Estimated by a model fitted to DFT

compound, case, theory, migration barrier [eV]
fluorite CaF2, +3 state of mobile interstitial Sb, ML-estimated r2SCAN, 2.1
HfO2, "B on interstitial sites in charge state -1, monoclinic", ML-predicted r2SCAN, 1.8